These calculated values have been blurred a little, so none is exact.

Property: E(Ga site, GaAs atomic layer 3) − E(main interface site); system: magnesium substituted for aluminum or gallium at the interface between Al₀.₂₅Ga₀.₇₅As and the GaAs(001) substrate (1.56×10¹⁴ cm⁻²); approximate r²SCAN value: about 0.0 eV.
Using approximate r²SCAN, we find that the energy for Ge-site substitution in the second Si₀.₂₅Ge₀.₇₅ atomic layer with respect to the main interfacial site for antimony replacing germanium or silicon at the interface between the Ge layer and the Si₀.₂₅Ge₀.₇₅(001) substrate (1.59×10¹⁴ cm⁻²) (remark: the alloy is an ordered stand-in) is 0.06 eV.
In approximate HSE06, the energy at the Ga site in bulk GaAs relative to the main interface site associated with Mg in place of Ga or In at the interface of In0.5Ga0.5P on GaAs(001) (1.56×10¹⁴ per cm²) is 0.16 eV.
For interstitial O at the Ge/Si₀.₂₅Ge₀.₇₅(001) interface (1.59×10¹⁴ cm⁻²) (remark: the alloy is an ordered stand-in), the interstitial site energy in the bulk-like region of Ge, referenced to the main interfacial site expected from approximate HSE06 is 1.82 eV.
In approximate r²SCAN, the energy for P-site substitution in the second In₀.₅Al₀.₅P atomic layer with respect to the main interfacial site associated with Bi in place of P at the interface of In0.5Al0.5P on In0.5Ga0.5P(001) (1.55×10¹⁴ per cm²) is 0.2 eV.
Property: energy at the In site in bulk In₀.₅Ga₀.₅P relative to the main interface site; system: Ge substituting for Al, Ga or In at the In₀.₅Al₀.₅P/In₀.₅Ga₀.₅P(001) interface (1.55×10¹⁴ cm⁻²); approximate HSE06 value: 0.04 eV.
When Bi_As at the Al₀.₅Ga₀.₅As/GaAs(001) interface (1.56×10¹⁴ cm⁻²) is treated with approximate HSE06, the energy at the As site in bulk GaAs relative to the main interface site is 0.00 eV.
For Cd substituting for Al, Ga or In at the In₀.₅Al₀.₅P/In₀.₅Ga₀.₅P(001) interface (1.55×10¹⁴ cm⁻²), the ΔE vs. main interface site (Ga site, In₀.₅Ga₀.₅P atomic layer 8) at the approximate r²SCAN level of theory is -0.01 eV.
Checked the approximate r²SCAN ΔE vs. main interface site (Si site, Si interior) for Tl_Ge or Tl_Si at the Si₀.₅Ge₀.₅/Si(111) interface (1.95×10¹⁴ cm⁻²) (remark: the alloy is an ordered stand-in) and got 0.21 eV.
In the approximate r²SCAN description of Cu_i at the Ge/Si(111) heterointerface (1.95×10¹⁴ cm⁻²) (remark: another sort of site lies lower), the interstitial site energy in the bulk-like region of Ge, referenced to the main interfacial site is 0.6 eV.
As for iron substituted for aluminum or gallium at the interface between Al₀.₂₅Ga₀.₇₅N and the GaN(0001) substrate (2.85×10¹⁴ cm⁻²), the energy at the Ga site in bulk GaN relative to the main interface site with approximate r²SCAN comes out at 0.0 eV.
